crystal & space group & functional & magnitude of the valence-band spin splitting [meV] \\
\hline
Ga1 La1 S6 Se1 & P2$_{1}$ & ML-r2SCAN + SOC & 1.36 \\
MgSiHgO4 & I41/a & ML-r2SCAN + SOC & 0.00 \\